a-As–P–S (58 at.% As, 15 at.% P and 27 at.% S) | ML-r2SCAN+rVV10 (remark: a learned potential made the glass) | density: 3.76 g/cm³
amorphous Ti50Hf30Al20 oxide | ML-r2SCAN+rVV10 (remark: a learned potential made the glass) | density: 5.67 g/cm³
Fe–Ti–Ni–Al metallic glass (83 at.% Fe, 8 at.% Ti, 7 at.% Ni and 2 at.% Al) | ML-r2SCAN (remark: a learned potential made the glass) | density: 7.38 g/cm³
a-SnWSiOx (Sn:W:Si = 76:15:9) | ML-r2SCAN+rVV10 (remark: a learned potential made the glass) | density: 6.17 g/cm³
a-Sb–Se (44 at.% Sb and 56 at.% Se) | ML-r2SCAN+rVV10 (remark: a learned potential made the glass) | density: 5.27 g/cm³
amorphous Co82Sb14Zr4 | ML-r2SCAN (remark: a learned potential made the glass) | density: 8.72 g/cm³
Fe–Ni–Hf metallic glass (61 at.% Fe, 24 at.% Ni and 15 at.% Hf) | ML-r2SCAN (remark: a learned potential made the glass) | density: 9.59 g/cm³
a-Ti0.45Nb0.23Si0.2La0.12Ox | ML-r2SCAN+rVV10 (remark: a learned potential made the glass) | density: 4.12 g/cm³
a-Ge–Te–Se (33 at.% Ge, 49 at.% Te and 18 at.% Se) | ML-r2SCAN+rVV10 (remark: a learned potential made the glass) | density: 5.11 g/cm³
amorphous Sn39Hf24Si24Mg13 oxide | ML-r2SCAN+rVV10 (remark: a learned potential made the glass) | density: 5.93 g/cm³
amorphous Si59B23Hf18 oxynitride with 50% N | ML-r2SCAN+rVV10 (remark: a learned potential made the glass) | density: 3.96 g/cm³
Ti–Zr–Si–B metallic glass (34 at.% Ti, 30 at.% Zr, 15 at.% Si and 21 at.% B) | ML-r2SCAN (remark: a learned potential made the glass) | density: 5.19 g/cm³
a-SiAlTiOx (Si:Al:Ti = 80:16:4) | ML-r2SCAN+rVV10 (remark: a learned potential made the glass) | density: 2.32 g/cm³
amorphous Si60P24Fe16 oxynitride with 35% N | ML-r2SCAN+rVV10 (remark: a learned potential made the glass) | density: 2.96 g/cm³
a-Ge–Te–Se (8 at.% Ge, 48 at.% Te and 44 at.% Se) | ML-r2SCAN+rVV10 (remark: a learned potential made the glass) | density: 5.05 g/cm³
amorphous Mg26Te41Se33 | ML-r2SCAN+rVV10 (remark: a learned potential made the glass) | density: 4.78 g/cm³